Estimated by a model fitted to DFT

estimated r²SCAN+rVV10 predicts that CuGaS2(110) (I-42d) on Rb2PbCl6(110) (Fm-3m) has a work of separation of 0.38 J m⁻². estimated r²SCAN+rVV10 gives the Os(0001)–ZnF2(100) interface (remark: this method has passed no lab check, and failed one on pairs that react) a work of separation of 0.86 J m⁻². estimated r²SCAN+rVV10 gives K2SnCl6(110) (Fm-3m) on Ca2SiO4(100) (Pnma) a work of separation of 0.55 J m⁻². estimated r²SCAN+rVV10 gives Fd-3m ScNi2(111) on P3112 V6C5(0001) a work of separation of 4.99 J m⁻². estimated r²SCAN+rVV10 predicts that ZrC(100) (Fm-3m) on P2O5(100) (Pnma) (remark: this method failed a lab check: work of separation) has a work of separation of 0.4 J m⁻². estimated r²SCAN+rVV10 predicts that In(001) (I4/mmm) on NiSi(001) (Pnma) has a work of separation of 1.87 J m⁻². estimated r²SCAN+rVV10 predicts that Hf(0001) (P63/mmc) on Mo3Ga(110) (Pm-3n) has a work of separation of 4.56 J m⁻². estimated r²SCAN+rVV10 gives P6/mmm YSi2(11-20) on Pm-3m HoRh(111) a work of separation of 3.21 J m⁻². estimated r²SCAN+rVV10 gives R32 Ni3Se2(01-12) on F-43m ZnTe(110) (remark: this method failed a lab check: work of separation) a work of separation of 0.98 J m⁻². estimated r²SCAN+rVV10 predicts that Pr2O2Te(101) (I4/mmm) on BaTiO3(100) (P4mm) has a work of separation of 1.63 J m⁻². estimated r²SCAN+rVV10 predicts that Ta(110) (Im-3m) on AlInP2(112) (P-4m2) [zincblende (110)] (remark: this method failed a lab check: work of separation) has a work of separation of 2.79 J m⁻². estimated r²SCAN+rVV10 predicts that TiSb2(101) (I4/mcm) on Gd3GaO6(110) (Cmc21) (remark: this method failed a lab check: work of separation) has a work of separation of 0.79 J m⁻².